# ML estimates for known or invented materials (not first-principles results)

ML-r²SCAN run on La2Gd4Ga9Cu3P6 in P-4m2, at 300 K finished: κ_lat = 3.19 W/m-K
ML-r2SCAN+rVV10 run on AuSbS in C2/c, at 300 K finished: κ_lat = 4.0 W/m-K
ML-r2SCAN+rVV10 run on Ba₂CaSe₄Sn in P2/m, evaluated at temperature T = 300 K finished: κ_lat = 1.38 W/m-K
ML-r²SCAN run on CaGa₃LaS₇ in P2₁, evaluated at temperature T = 300 K finished: κ_lat = 0.78 W/m-K
ML-r²SCAN run on AsCd₂F₅RaSr in P2₁, evaluated at temperature T = 300 K finished: κ_lat = 0.94 W/m-K
ML-r²SCAN run on RbY3F10 in Fm-3m, at 300 K finished: κ_lat = 3.15 W/m-K
ML-r2SCAN+rVV10 run on ordered AlAs₀.₅P₀.₅ in P4̄m2, evaluated at temperature T = 300 K finished: κ_lat = 68 W/m-K
ML-r2SCAN+U run on CaMoO₇P₂ in P1̄, evaluated at temperature T = 300 K finished: κ_lat = 2.63 W/m-K
ML-r2SCAN+U run on CoO₈SbSr₄ in Cmmm, evaluated at temperature T = 300 K finished: κ_lat = 2.00 W/m-K
ML-r2SCAN+U run on NdScTa4Sn2TeO18 in P312, at 300 K finished: κ_lat = 3.03 W/m-K
ML-r²SCAN run on Bi₂ClLaO₄ in P4/mmm, evaluated at temperature T = 300 K finished: κ_lat = 5.3 W/m-K
ML-r²SCAN run on dysprosium borate (DyBO₃) in Pnma, evaluated at temperature T = 300 K finished: κ_lat = 5.0 W/m-K
ML-r2SCAN+U run on CuMo₂O₇ in P2/c, evaluated at temperature T = 300 K finished: κ_lat = 2.23 W/m-K
ML-r²SCAN run on Cu₃Mo₂O₉ in P1̄, evaluated at temperature T = 300 K finished: κ_lat = 1.02 W/m-K
ML-r²SCAN run on Ba₂S₃Zn in Pnma, evaluated at temperature T = 300 K finished: κ_lat = 2.10 W/m-K
ML-r²SCAN run on BNi₂SbZr₂ in I4̄2d, evaluated at temperature T = 300 K finished: κ_lat = 10.5 W/m-K